Estimated by a model fitted to DFT

formula; symmetry; system; theory; result
HfO2; Pca21; first-neighbour pair formed by Sr substituting for Hf and Na at an interstitial site; surrogate HSE06; fixed-charge binding energy (q = +2) 0.14 eV
h-BN; P63/mmc; In in place of one B atom paired with a vacant B site; ML-HSE06; binding energy (positive if they attract) (Fermi level at mid-gap) 2.45 eV
YOF; R-3m; interstitial W atom in charge state +6, rhombohedral; surrogate HSE06; activation energy for migration 2.7 eV
2H-MoS2; P63/mmc; K substituting for Mo as a nearest neighbour of F occupying one S site; surrogate HSE06; binding energy (Fermi level at the valence band's top) 1.94 eV